* a-Mg₀.₈Ba₀.₂O gate dielectric on GaN: ML-r2SCAN with hybrid band edges (remark: a learned potential made the glass; this method failed a lab check) electron barrier 1.20 eV
* a-La₀.₈Hf₀.₂O₁.₆ gate dielectric on GaN: ML-r2SCAN with hybrid band edges (remark: a learned potential made the glass; this method failed a lab check) electron barrier 1.79 eV
* a-Si₀.₇Hf₀.₃O₁.₇₁N₀.₁₉ gate dielectric on 4H-SiC: ML-r2SCAN with hybrid band edges (remark: a learned potential made the glass; this method failed a lab check) electron barrier 2.08 eV
* a-Lu₀.₉Mg₀.₁O₁.₄₅ gate dielectric on 4H-SiC: ML-r2SCAN with hybrid band edges (remark: a learned potential made the glass; this method failed a lab check) electron barrier -0.03 eV
* a-Si₀.₆B₀.₄O₁.₈ gate dielectric on MoTe₂ monolayer: ML-r2SCAN with hybrid band edges (remark: a learned potential made the glass; this method failed a lab check) electron barrier 2.78 eV
* a-Ti₀.₈La₀.₂O₁.₆₃N₀.₁₈ gate dielectric on WS₂ monolayer: ML-r2SCAN with hybrid band edges (remark: a learned potential made the glass; this method failed a lab check) electron barrier 0.71 eV
* a-AlO₀.₆N₀.₆ gate dielectric on MoSe₂ monolayer: ML-r2SCAN with hybrid band edges (remark: a learned potential made the glass; this method failed a lab check) electron barrier 1.37 eV
* a-Hf₀.₈Zr₀.₂O₂ gate dielectric on InGaAs₂: ML-r2SCAN with hybrid band edges (remark: a learned potential made the glass; this method failed a lab check) electron barrier 2.75 eV